compound, symmetry, functional, predicted least direct gap [eV]
Sr2MnHfO6, "R-3m, rhombohedral", ML-DFT-HSE06, 3.86
BaLaYCdTe5, Pc, ML-r2SCAN+rVV10, 1.17
CsNpIn2I6, "R3, rhombohedral", ML-r2SCAN+rVV10, 1.77
NiScAlS4, "Cmc2_1, orthorhombic", ML-DFT-HSE06, 2.44
Ca2LaMoO5N, "P2_1, monoclinic", ML-DFT-HSE06, 3.87
In2TeS2O2, "P-1, triclinic", ML-r2SCAN+rVV10, 1.34
Ag2ZrTeO6, "R3, rhombohedral", ML-DFT-HSE06, 2.63
Al4Ti3O12, P1, ML-DFT-HSE06, 4.51
Cd4NiGe2Te7, "C2, monoclinic", ML-DFT-HSE06, 1.25
Bi3Mo2O10, "P4_2nm, tetragonal", ML-r2SCAN+U, 1.17
C30H28N4, "P-1, triclinic", ML-DFT-r2SCAN, 2.81
K2CuSb2AuSe3S2, "C2/c, monoclinic", ML-r2SCAN+rVV10, 1.09